Estimated by a model fitted to DFT

{"compound": "monoclinic HfO2", "space_group": "P21/c", "system": "complex of N at an O site and a Co interstitial", "method": "surrogate HSE06", "binding energy of the pair in charge state -1 [eV]": 0.25}
{"compound": "c-Si", "system": "first-neighbour pair formed by an extra Fe atom between lattice sites and the Ti_Si substitutional defect", "method": "ML-HSE06", "charge-neutral pair binding energy [eV]": 0.26}
{"compound": "HfZrO4", "space_group": "Pc", "system": "nearest-neighbour configuration of a single Mg atom replacing Zr and Mg substituting for Hf, an ordered alloy", "method": "ML-predicted HSE06", "pair binding energy (Mg_Hf(0) + Mg_Zr(0) → Mg_Hf–Mg_Zr(0)) [eV]": 1.54}
{"compound": "monoclinic Ga2O3", "system": "Li_Ga substitution paired with niobium in place of one gallium atom", "method": "surrogate HSE06", "Fermi-level-dependent binding energy at the host's own trapped hole's level [eV]": -0.17}